Estimated by a model fitted to DFT

monoclinic ZrO2 (space group P21/c), Ti on Zr's site next to interstitial Be by ML-predicted HSE06 (remark: shallow levels aren't counted) -> (+1/+2) thermodynamic transition level above the valence band edge 3.1 eV
alpha-alumina (space group R3̄c), interstitial vanadium adjacent to interstitial carbon by ML-predicted HSE06 -> binding energy (isolated defects minus complex) for (Cᵢ-vanadiumᵢ)⁺³ from Cᵢ⁺¹ + vanadiumᵢ⁺² 0.21 eV
SiC (space group F-43m), Ni migration by the interstitial mechanism, 3C, charge +2 by estimated r2SCAN -> migration barrier 2.79 eV
HfZrO4 (space group Pc), Ta migration by the interstitial mechanism, ordered ferroelectric, charge +2 by ML-r2SCAN -> migration barrier 2.35 eV
wurtzite aluminum nitride, S_{N}–Ba_{Al} by ML-HSE06 -> binding energy (isolated defects minus complex) for (Ba_{Al}-S_{N})⁰ from Ba_{Al}⁻¹ + S_{N}⁺¹ 0.72 eV
2H-molybdenum disulfide, Kᵢ–In_{Mo} by estimated HSE06 (remark: shallow levels aren't counted) -> (−1/0) thermodynamic transition level above the valence band edge 0.16 eV
disilicon dinitride oxide (space group Cmc2₁), V_{N}–Mg_{Si} by surrogate HSE06 (remark: shallow levels aren't counted) -> (0/+1) thermodynamic transition level above the valence band edge 1.39 eV
bixbyite In2O3 (space group Ia-3), W on In's site next to a vacancy of O by surrogate HSE06 -> binding energy (isolated defects minus complex) for neutral defects 0.15 eV